Surrogate-model predictions

rhombohedral AlLaO$_{3}$, (Fe$_{\mathrm{i}}$–O$_{\mathrm{i}}$) defect complex by ML-estimated HSE => binding energy E$_{b}$ for Fe$_{\mathrm{i}}^{+}$ + O$_{\mathrm{i}}^{0}$ → (Fe$_{\mathrm{i}}$–O$_{\mathrm{i}}$)$^{+}$ (positive means attraction) 0.33 eV
zinc-blende SiC, (F$_{\mathrm{Si}}$–Cr$_{\mathrm{i}}$) defect complex by surrogate HSE => binding energy E$_{b}$ for F$_{\mathrm{Si}}^{+}$ + Cr$_{\mathrm{i}}^{+}$ → (F$_{\mathrm{Si}}$–Cr$_{\mathrm{i}}$)$^{2+}$ (positive means attraction) 2.05 eV